Rough figures, taken from calculations and perturbed at random

At the approximate DFT-HSE06 level, the Sn_Hf–N_O center in monoclinic HfO2 (remark: some electrons of N_O–Sn_Hf(-3) may be the host's own) shows a binding energy Eb (EF at the CBM, energy released on pairing) of -0.64 eV.

At the approximate DFT-r2SCAN level, Ti interstitial migration in YOF [R-3m, no. 166] (rhombohedral, +2 charge state, unpaired electrons: 2) (remark: 1 of the search's elastic bands or relaxations gave no result, which could hide a lower path; r2SCAN's barrier changed by +0.44 eV from the smaller supercell to the larger, so it may not be converged in the cell's size; In r2SCAN the search met a form with two or more host atoms on other elements' sites, 3.8 eV under the path's top) shows a barrier to migration along the (0 0 1) plane of 4.63 eV.